Estimates, from a fitted model

Columns: ML-estimated formation enthalpy [eV/atom]; ML-estimated Debye θ [kelvin]
ReBi₂: 0.27, 160
Pd₃O₂: -0.45, 286
NaAs: -0.40, 242
Ga5As: -0.10, 268
Sb₃Ru: -0.23, 269
H₃Ir: 0.11, 300
Eu₆Ti₆SiO₂₃: -3.46, 509
Te0.07Se0.93: 0.02, 155
Al₂InNi₂C₂N₅: -0.36, 432
PrBr: -1.58, 189
Rb2Co3H2SO8: -1.58, 323
Ga3Se5: -0.82, 238
CuH₆SeO₇: -0.96, 358
Pm3̄m YSb₃: -0.64, 194
Cd2C: 0.58, 291
InAgS: -0.36, 196